Properties predicted by machine learning for materials that may not exist (not simulated directly):

When LaInO₃/PbZrO₃ grown on SrTiO₃(001) is calculated with an ML model of a dielectric-dependent hybrid with spin–orbit coupling (remark: this method failed a lab check), the valence band offset (first layer relative to the second layer) is -0.6 eV.

We ran an ML model of a dielectric-dependent hybrid with spin–orbit coupling on KSbO₃/PbTiO₃ grown on NdGaO₃(001) (remark: this method failed a lab check) and found that its valence band offset (first layer relative to the second layer) is -1.7 eV.

When CaHfO3/SrHfO3 on SrTiO3(001) is calculated with an ML model of a dielectric-dependent hybrid with spin–orbit coupling (remark: this method failed a lab check), the valence band offset (first layer relative to the second layer) is 0.1 eV.

We ran an ML model of a dielectric-dependent hybrid with spin–orbit coupling on β-Al₀.₇₅In₀.₅Ga₀.₇₅O₃/β-Ga₂O₃ grown on β-Al₀.₇₅In₀.₂₅GaO₃(010) (remark: this method failed a lab check) and found that its valence band offset (first layer relative to the second layer) is 0.1 eV.